Estimates, from a fitted model

Columns: ML-estimated bandgap [eV]; ML-estimated hardness [GPa]; ML-estimated Young's modulus [GPa]; ML-estimated formation enthalpy [eV/atom]; ML-estimated total thermal conductivity [W/(m K)]
Cu$_{2}$GeSe$_{0.97}$S$_{2.03}$ is 1.45 3.2 77 -0.36 1.54
BiI0.6Br0.4 is 0.15 0.60 20 -0.38 0.58
CaNiFe$_{4}$O$_{8}$ is 1.84 7.7 160 -1.9 4.94
Li4K3B7O14 is 6.66 3.8 58 -2.6 2.38
CsPr$_{2}$Te$_{4}$Cu is 1.07 1.6 45 -1.4 0.83
Cd3Si3O10 is 4.75 6.9 140 -2.4 4.47
Gd$_{2}$O$_{11}$W$_{3}$Zn$_{2}$ is 2.02 9 160 -2.5 3.13
H0.5Li4.5SbS3I2 is 2.61 1.1 21 -1.0 0.74